Surrogate-model predictions

ML-estimated HSE predicts that the carbon-palladium pair (C_i–Pd_Si) in c-silicon has a binding energy (neutral pair from neutral constituents, energy cost of separating the pair) of 1.6 eV.